Estimates, from a fitted model

For each compound: ML-estimated band gap energy [electronvolts]; ML-estimated formation enthalpy [eV/at.]
CeRbMnSe3 [Cmcm] | 1.78 -1.6
GeAsPd | 0.73 -0.35
Cs2Hg3Ge2S8 | 2.80 -0.67
AlH4S2BrO8 [P321, no. 150] | 6.60 -1.6
Cs5SnP3 | 1.14 -0.54
Be3Ge3MoAs8 | 0.78 -0.19
CsYbCuS3 | 1.55 -1.5
BaLaNiO3 | 1.52 -2.7
C3H6As4I5.25F0.75 | 1.76 -0.03
Ag2Ga2SiTe6 [Cc] | 1.28 -0.31
ClFeO2Sr | 2.08 -2.4
AsOBr | 3.47 -0.9
Ge0.3Si0.7Te2 [I-42d, no. 122] | 0.84 -0.15
CaLaAgS3 | 2.74 -1.9
LaMnNO | 1.36 -2.0
Sc0.04Dy1.96S3 | 2.65 -2.3
Cs4CuTm2Cl12 | 3.04 -2.3
SrMnGeO5 | 2.22 -2.4
Al2Te2Se | 2.33 -0.8
CuIn0.88Ga0.12Se2 | 1.07 -0.52
K0.85Cs0.15Cl | 8.17 -2.3
Cu0.75Ag0.15Li0.05InTe2 | 0.96 -0.34
SnAsS | 0.99 -0.34
Ta2Cd0.08Co0.92N0.1O5.85 | 3.01 -2.7